# Values estimated by a neural network for possibly hypothetical materials (not calculations)

Cu2Cd2O5 (Fdd2) was studied in ML-r²SCAN+U (remark: without LO-TO splitting), where its highest zone-center phonon equals 660 cm-1. LiEr(SO4)2 (P21/m) was studied in ML-r²SCAN (remark: without LO-TO splitting), where its highest zone-center phonon equals 1284 cm-1. SrGdCoO4 (I4mm) was studied in ML-r²SCAN+U (remark: without LO-TO splitting), where its highest zone-center phonon equals 654 cm-1. Within ML-r²SCAN, Ba(NO3)F (Pnma) (remark: without LO-TO splitting) is found to have a highest zone-center phonon of 1489 cm-1. MnTi2O6 (C2/c) was studied in ML-r²SCAN+U (remark: without LO-TO splitting), where its highest zone-center phonon equals 838 cm-1. Within ML-r²SCAN+U, La2MoO5 (Pnma) (remark: without LO-TO splitting) is found to have a highest zone-center phonon of 720 cm-1. Ta2Ti3IrS6 (Fm-3m) was studied in ML-r²SCAN (remark: without LO-TO splitting), where its highest zone-center phonon equals 401 cm-1. Ba3Sc2MoO9 (P-3m1) was studied in ML-r²SCAN (remark: without LO-TO splitting), where its highest zone-center phonon equals 804 cm-1. Nb6GaCu4As2Ru3 (P212121) was studied in ML-r²SCAN (remark: without LO-TO splitting), where its highest zone-center phonon equals 298 cm-1. Within ML-r²SCAN, CsLi8Y7Te2Ru14 (R3m) (remark: without LO-TO splitting) is found to have a highest zone-center phonon of 423 cm-1. Within ML-r²SCAN, V6Ni16Ge7 (Fm-3m) (remark: without LO-TO splitting) is found to have a highest zone-center phonon of 343 cm-1. Within ML-r²SCAN+rVV10, Ca3MgSe4 (P4/mmm) (remark: without LO-TO splitting) is found to have a highest zone-center phonon of 252 cm-1. AgMgGaTe3 (C2221) was studied in ML-r²SCAN (remark: without LO-TO splitting), where its highest zone-center phonon equals 265 cm-1. Within ML-r²SCAN, LiGeScSe4 (I-4) (remark: without LO-TO splitting) is found to have a highest zone-center phonon of 336 cm-1. Within ML-HSE, Sr2AgWO6 (C2/m) (remark: without LO-TO splitting) is found to have a highest zone-center phonon of 837 cm-1. NbIrSi (F-43m) was studied in ML-r²SCAN (remark: without LO-TO splitting), where its highest zone-center phonon equals 308 cm-1.